Estimated by a model fitted to DFT

formula  symmetry  case  functional  remark  result
α-Al$_2$O$_3$  R$\bar{3}$c  Nb$_{Al}$–Sn$_{Al}$  estimated HSE06  shallow levels aren't counted  charge-state transition level (-/2-) referenced to the VBM 7.34 eV
monoclinic HfO$_2$  P2$_1$/c  Cr$_{i}$–N$_{i}$  ML-estimated HSE06  shallow levels aren't counted  charge-state transition level (5+/4+) referenced to the VBM 1.24 eV
wurtzite ZnO  -  Ge$_{Zn}$–Ta$_{Zn}$  surrogate HSE06  shallow levels aren't counted  charge-state transition level (5+/3+) referenced to the VBM 1.18 eV
wurtzite AlN  -  P$_{N}$–Sn$_{Al}$  ML-HSE06  shallow levels aren't counted  charge-state transition level (3+/2+) referenced to the VBM 0.07 eV
monoclinic ZrO2  P21/c  C on O's site next to C on Zr's site  ML-HSE06  shallow levels aren't counted  charge-state transition level (6+/4+) referenced to the VBM 1.77 eV